{"formula": "Al1 Mn3 Nb4", "sg": "P6₃/mmc", "case": "(213̄0) surface", "xc": "ML-r2SCAN", "work function φ [eV]": 4.06}
{"formula": "P1 Sc1 Te1", "sg": "Pmmm", "case": "(102) surface", "xc": "ML-r2SCAN", "work function φ [eV]": 4.89}